## Cmc21 MoP2(010) on Fdd2 Sr3P4(010)
ML-r²SCAN+rVV10 with HSE06 band edges results
remark: this method failed a lab check
n-type Schottky barrier: 0.8 eV

## B$_{35}$Ta$_{2}$N$_{35}$ [Pmm2]
ML-HSE06+D3 results
formation enthalpy: -1.2 eV/atom

## (112) BaAu$_{2}$Ga$_{6}$ surface [P4/mmm]
ML-r²SCAN results
E$_{surf}$: 0.6 J m-2

## SnO2 [Fm-3m], (110) surface, from the bulk band edges
ML-HSE06 results
ionization potential: 8.1 eV

## LaPd$_{3}$ on an AlGaN$_{2}$(0001) substrate
ML-r²SCAN results
interfacial energy σ: 1.2 J m-2

## (103) Nb$_{4}$InP$_{3}$N$_{2}$ surface [I4/mmm]
an ML model of the study of adsorption in HSE06+D4 (starting from r²SCAN's structures) results
adsorption energy E$_{ads}$ of OH calculated using HSE06 with the D4 dispersion correction: -1.3 eV

## Ga$_{2}$S$_{3}$ [P6$_{1}$]
ML-r²SCAN+rVV10 results
remark: without LO-TO splitting
highest-frequency Γ mode without LO–TO splitting: 418 cm⁻¹

## Y3Sn [P42/n], Sn and Y on each other's sites, charge: 0
ML-r²SCAN results
site-exchange energy for two neighboring atoms: 2.8 eV

## amorphous Ge23Sb26S51
ML-r²SCAN+rVV10 results
remark: a learned potential made the glass
density ρ: 4.0 g/cm3

## La3Mg [Pm-3m]
ML-r²SCAN results
shear elastic modulus: 17 GPa

## InCu2BTe4 [I-42m, tetragonal]
ML-r²SCAN+rVV10 results
bulk modulus: 63 GPa

## Sr$_{2}$NF [I4$_{1}$/amd]
ML-HSE06 results
optical dielectric constant: 4.1